a-Si–Y–Ta–O (26 at.% Si, 3.7 at.% Y, 3.7 at.% Ta and 66.7 at.% O) by ML-r2SCAN (remark: a learned potential made the glass) => predicted gap with tail states 4.28 eV
a-GeAsSbTeS (atomic ratio Ge:As:Sb:Te:S = 23:10:10:15:42) by ML-HSE06 (remark: a learned potential made the glass) => predicted gap without tail states 2.01 eV
a-GeSiSe (atomic ratio Ge:Si:Se = 8:49:43) by ML-HSE06 (remark: a learned potential made the glass) => predicted gap without tail states 2.18 eV
a-GaSiSe (atomic ratio Ga:Si:Se = 12:12:76) by ML-HSE06 (remark: a learned potential made the glass) => predicted gap without tail states 2.14 eV
amorphous Se42Y23Al18Ta17 oxide by ML-r2SCAN (remark: a learned potential made the glass) => predicted gap with tail states 3.47 eV
a-SiAsTeSe (atomic ratio Si:As:Te:Se = 6:8:18:68) by ML-HSE06 (remark: a learned potential made the glass) => predicted gap without tail states 1.86 eV
amorphous Si10As4Se59S27 by ML-HSE06 (remark: a learned potential made the glass) => predicted gap without tail states 2.56 eV
a-SiAsSbTeS (atomic ratio Si:As:Sb:Te:S = 22:7:8:21:42) by ML-HSE06 (remark: a learned potential made the glass) => predicted gap without tail states 2.34 eV
amorphous La58Si34Al8 oxynitride with 37% N by ML-HSE06 (remark: a learned potential made the glass) => predicted gap with tail states 3.80 eV
amorphous Si54Al35Mg11 oxide by ML-HSE06 (remark: a learned potential made the glass) => predicted gap with tail states 5.63 eV
a-Si–Al–O (32.5 at.% Si, 1 at.% Al and 66.5 at.% O) by ML-r2SCAN (remark: a learned potential made the glass) => predicted gap with tail states 5.24 eV
a-GaAsTeSe (atomic ratio Ga:As:Te:Se = 9:22:16:53) by ML-HSE06 (remark: a learned potential made the glass) => predicted gap without tail states 1.79 eV
amorphous La36Al35Ta29 oxide by ML-r2SCAN (remark: a learned potential made the glass) => predicted gap with tail states 4.14 eV
amorphous Ta54La32Si7Ti7 oxide by ML-HSE06 (remark: a learned potential made the glass) => predicted gap with tail states 4.82 eV
a-Ti–Si–O (22.3 at.% Ti, 11 at.% Si and 66.7 at.% O) by ML-HSE06 (remark: a learned potential made the glass) => predicted gap with tail states 4.16 eV
amorphous Si38Al36Mg26 oxide by ML-r2SCAN (remark: a learned potential made the glass) => predicted gap with tail states 4.24 eV